Compound & Space group & System & Theory & Remark & Result \\
\hline
Pb2MgMoO6 & Pa-3 & (110) surface & ML-r2SCAN & - & surface formation energy 0.67 J/m² \\
monoclinic tin hexaselenohypodiphosphate & Pc, No. 7 & - & ML-r²SCAN+rVV10 and PBEsol+U & - & high-frequency dielectric constant ε$_∞$ 10.2 \\
PdAs$_2$ deposited on Si(001), with Te segregation & - & - & ML-r²SCAN with HSE06 band edges & this method failed a lab check & n-type Schottky barrier 0.45 eV \\
Cs2CaH4 & P3m1 & - & ML-r2SCAN & - & average electron effective mass 0.78 m_0 \\